Estimated by a model fitted to DFT

Q: What does surrogate HSE06 give for Si on O's site next to interstitial K in monoclinic HfO2?
A: The fixed-charge binding energy for Si_O(0) + K_i(+1) → Si_O–K_i(+1) is 0.47 eV.

Task: estimate the ML-predicted HSE06 result for the Y_Zr substitutional defect adjacent to a single Re atom replacing Zr in ZrSiO4 (I41/amd).
Answer: energy released by the reaction Re_Zr(-2) + Y_Zr(-1) → Re_Zr–Y_Zr(-3) -0.51 eV

Task: estimate the ML-estimated HSE06 result for Mn on In's site next to Nb on In's site in bixbyite In2O3 (Ia-3).
Answer: neutral binding energy 0.24 eV

Q: What does ML-predicted HSE06 give for a complex of a Mg atom occupying a C site and S replacing a Si atom in 4H-SiC?
A: The equilibrium binding energy at the conduction band's bottom is 1.95 eV.

Task: estimate the ML-estimated HSE06 result for the nearest-neighbour pair of Sr substituting for Mo and the P-on-S substitution in 2H-MoS2.
Answer: charge-conserving binding energy for P_S(-1) + Sr_Mo(0) → P_S–Sr_Mo(-1) 0.73 eV

Q: What does estimated HSE06 give for interstitial C next to interstitial Co in hexagonal La2O3 (P-3m1)?
A: The binding energy associated with C_i(-2) + Co_i(-1) → C_i–Co_i(-3) is 0.54 eV.

Q: What does ML-predicted HSE06 give for In on Zr's site next to Ti on Zr's site in monoclinic ZrO2 (P21/c) (remark: shallow levels aren't counted)?
A: The E(-1/-2) − E_VBM is 3.98 eV.

Task: estimate the surrogate r2SCAN result for the Hf_Be-V_Be pair in charge state -2 in BeO (P63mc) (wurtzite).
Answer: long-range migration barrier 2.49 eV

Task: estimate the ML-estimated HSE06 result for Mo substituting for La with the Ge_La substitutional defect as its nearest neighbour in rhombohedral LaAlO3 (remark: shallow levels aren't counted).
Answer: ε(0/-1) measured down from the conduction band edge 1.74 eV

Task: estimate the surrogate HSE06 result for a Mn atom at an interstitial site paired with a Mn atom at an interstitial site in silicon.
Answer: binding energy (positive if they attract) (Mn_i(0) + Mn_i(0) → Mn_i–Mn_i(0)) 1.13 eV

Task: estimate the surrogate HSE06 result for one Mn atom in place of a host Al atom next to C occupying one N site in wurtzite AlN (remark: shallow levels aren't counted).
Answer: transition level below conduction band (-1/-2) 1.78 eV

Q: What does ML-HSE06 give for Sn substituting for Ga with F substituting for N as its nearest neighbour in hexagonal GaN?
A: The binding energy (attraction positive) for F_N(0) + Sn_Ga(+1) → F_N–Sn_Ga(+1) is 1.11 eV.

Task: estimate the ML-HSE06 result for C on the Si site paired with P substituting for Si in sinoite (Si2N2O) (remark: shallow levels aren't counted).
Answer: -3/-5 level, VBM-referenced 6.58 eV

Q: What does ML-estimated HSE06 give for the Li_Ga-Si_O complex in monoclinic Ga2O3?
A: The binding energy (positive if they attract) (Li_Ga(-2) + Si_O(0) → Li_Ga–Si_O(-2)) is 0.3 eV.

Task: estimate the ML-HSE06 result for Fe in place of one Ge atom next to a vacant Ge site in rutile GeO2 (remark: shallow levels aren't counted).
Answer: -2/-3 transition level relative to the CBM (downward) 1.75 eV

Task: estimate the ML-r2SCAN result for Na on the Al site paired with a Al vacancy, q = -5 in Al2O3 (corundum).
Answer: kinetic barrier to long-range diffusion 2.5 eV

Q: What does ML-predicted HSE06 give for an extra K atom between lattice sites immediately neighbouring interstitial N in SiGe, ordered as zinc blende (the real alloy is random) (remark: shallow levels aren't counted)?
A: The +1/0 thermodynamic level (from VBM) is 0.1 eV.

Task: estimate the estimated HSE06 result for Si occupying one Ce site next to the Ta_Ce substitutional defect in fluorite CeO2.
Answer: binding energy (positive if they attract) (between neutral defects) 0.34 eV

Q: What does surrogate HSE06 give for the Be-on-Si substitution adjacent to substitutional W on the Si site in hafnon, HfSiO4?
A: The binding energy when E_F lies at mid-gap is 1.4 eV.

Task: estimate the ML-predicted r2SCAN result for diffusing Mo interstitials [+2] in C (diamond-cubic).
Answer: rate-limiting migration barrier 3.44 eV

Task: estimate the ML-estimated HSE06 result for a complex of a C_Si substitution and Ga at a N site in β-Si3N4 (remark: shallow levels aren't counted).
Answer: transition level above valence band (+4/+2) 0.09 eV

Task: estimate the ML-predicted HSE06 result for a complex of Y in place of one Zr atom and interstitial Li in Hf0.5Zr0.5O2 in hafnia's polar orthorhombic form, with Hf and Zr in alternate (001) planes.
Answer: association energy for Y_Zr(-1) + Li_i(-1) → Y_Zr–Li_i(-2) 0.07 eV

Task: estimate the surrogate HSE06 result for a complex of Ga at a P site and a Sc_In substitution in zinc-blende InP (remark: shallow levels aren't counted).
Answer: transition level for +4/+2 relative to the VBM 0.03 eV

Q: What does ML-estimated HSE06 give for the nearest-neighbour pair of Ti on the B sublattice and Be occupying one B site in cubic BN (remark: shallow levels aren't counted)?
A: The thermodynamic 0/-1 level above the valence band is 4.58 eV.

Q: What does ML-predicted r2SCAN give for Sr migration by the vacancy mechanism in CoSi2 (Fm-3m) (fluorite-type, on Si's site, paired with a vacancy of Si)?
A: The activation energy for migration is 2.33 eV.

Q: What does surrogate HSE06 give for the H_i-Na_i pair in quartz (SiO2) (P3221)?
A: The binding energy for H_i(+1) + Na_i(+1) → H_i–Na_i(+2) is -1.13 eV.